Ca12Y12Bi17Sb6As10 (space group R3m) / ML-r²SCAN+rVV10 / ρλ product along the best axis 45 ×10⁻¹⁶ Ω m²